Output of a DFT surrogate for materials that may not exist (not calculations).

Formula	Symmetry	Functional	Conduction-band spin splitting [meV]
BaAl2Fe2O7	#155	ML-r2SCAN + spin-orbit coupling	2.9